Estimated by a model fitted to DFT

Q: What does surrogate HSE06 give for a complex of one Be atom in place of a host Si atom and substitutional F on the O site at nearest-neighbour separation in low quartz (SiO2)?
A: The binding energy with the Fermi level at mid-gap is 4.44 eV.

Task: estimate the ML-estimated HSE06 result for a complex of Sn replacing a C atom and interstitial F in diamond.
Answer: neutral-state association energy 1.04 eV

Task: estimate the ML-HSE06 result for the Al_Si-Cl_C pair in 4H-SiC.
Answer: pair binding energy at total charge +2 2.08 eV

Q: What does ML-estimated HSE06 give for a Ta_Hf substitution next to an extra, interstitial Cu atom in polar orthorhombic HfO2?
A: The neutral binding energy is 0.91 eV.

Task: estimate the ML-predicted HSE06 result for a Si_Ga substitution next to an extra, interstitial Na atom in wurtzite GaN.
Answer: binding energy (positive if they attract) (Si_Ga(+1) + Na_i(+1) → Si_Ga–Na_i(+2)) -0.49 eV

Q: What does estimated HSE06 give for a nearest-neighbor pair of a tellurium atom occupying an oxygen site and carbon replacing a lanthanum atom in hexagonal La2O3?
A: The energy released by the reaction C_La(-3) + Te_O(0) → C_La–Te_O(-3) is 2.41 eV.

Task: estimate the estimated HSE06 result for P on the N sublattice adjacent to a single C atom replacing N in wurtzite AlN.
Answer: defect-pair binding energy for C_N(0) + P_N(0) → C_N–P_N(0) 0.54 eV

Task: estimate the estimated HSE06 result for one Lu atom in place of a host In atom adjacent to Lu on the Ga sublattice in In0.5Ga0.5As, with In and Ga in alternate (001) planes (the real alloy is mostly random).
Answer: energy gain upon Lu_Ga(0) + Lu_In(0) → Lu_Ga–Lu_In(0) -0.01 eV